Neural-network predictions (not first-principles results).

1. amorphous Ta66Ba34 oxide: ML-r2SCAN with HSE06's shift (remark: a learned potential made the glass; this method failed a lab check) estimated Tauc gap energy ET 5.04 eV